Surrogate-model predictions

Calculations on the phosphorus-cobalt pair (P_N–Coᵢ) in wurtzite GaN (P6₃mc, #186) with ML-DFT-HSE06 yield a binding energy (neutral pair from neutral constituents, positive means attraction) of 0.2 eV.
Calculations on the boron-beryllium pair (B_Hf–Be_Hf) in baddeleyite-type HfO₂ with ML-DFT-HSE06 yield a binding energy (neutral pair from neutral constituents, positive means attraction) of 1.52 eV.
Calculations on the sodium-zirconium pair (Na_Si–Zr_Si) in alpha-quartz SiO₂ (P3₂21, #154) with ML-predicted DFT-HSE06 (remark: shallow levels aren't counted) yield a (-/2-) charge transition level above the VBM of 3.97 eV.
Calculations on the lithium-nitrogen pair (Li_Al–Nᵢ) in wurtzite AlN with surrogate DFT-HSE06 yield a binding energy (Li_Al⁺ + Nᵢ²⁺ ⇌ (Li_Al-Nᵢ)³⁺, positive means attraction) of 2.9 eV.
Calculations on the boron-carbon pair (B_Zr–C_O) in monoclinic ZrO₂ (P2₁/c, #14) with ML-predicted DFT-HSE06 (remark: shallow levels aren't counted) yield a (3+/+) charge transition level above the VBM of 3.18 eV.
With ML-estimated DFT-r2SCAN, we obtain for interstitial nickel diffusion in diamond-cubic Si (Fd-3m, #227) (charge state +1) a migration barrier of 0.19 eV.
With surrogate DFT-HSE06, we obtain for the hydrogen-nickel pair (Hᵢ–Niᵢ) in 4H-SiC (remark: shallow levels aren't counted) a (2+/+) charge transition level above the VBM of 0.03 eV.
With surrogate DFT-HSE06, we obtain for the nitrogen-nickel pair (N_C–Niᵢ) in diamond (C) a binding energy (N_C⁻ + Niᵢ⁰ ⇌ (N_C-Niᵢ)⁻, positive means attraction) of 2.32 eV.
With surrogate DFT-r2SCAN, we obtain for interstitial tantalum diffusion in θ-Al₂O₃ (C2/m, #12) (charge state +1) a migration barrier of 1.05 eV.
Calculations on Nb on Mo's site next to interstitial Fe in 2H-MoS2 (P63/mmc) with estimated DFT-HSE06 yield a binding energy (Nb_Mo⁻ + Feᵢ⁺ ⇌ (Nb_Mo-Feᵢ)⁰, positive means attraction) of 0.53 eV.
With estimated DFT-HSE06, we obtain for the beryllium-fluorine pair (Be_Ga–Fᵢ) in zinc blende GaAs (F-43m, #216) a binding energy (neutral pair from neutral constituents, positive means attraction) of 1.03 eV.
Calculations on Br on Ge's site next to interstitial Li in diamond-cubic Ge (Fd-3m) with surrogate DFT-HSE06 yield a binding energy (EF at the VBM, positive means attraction) of -0.31 eV.